ML-DFT-r2SCAN gives BeC₄Ca₄Ga₄Pt₂Rh [P-42m] a volume-specific absorption cross-section σ_abs/V of a small sphere in H₂O (700–1350 nm) of 7.41 μm²/μm³. ML-r2SCAN+rVV10 predicts that AsInSr₄ [P2/m] has a volume-specific absorption cross-section σ_abs/V of a small sphere in H₂O (700–1350 nm) of 7.98 μm²/μm³. ML-DFT-r2SCAN predicts that Ba₄La₃ [I4/mmm] has a volume-specific absorption cross-section σ_abs/V of a small sphere in H₂O (700–1350 nm) of 5.98 μm²/μm³. ML-DFT-r2SCAN gives Ag₄Ba₃Ga₄ [I4mm] a volume-specific absorption cross-section σ_abs/V of a small sphere in H₂O (700–1350 nm) of 5.43 μm²/μm³.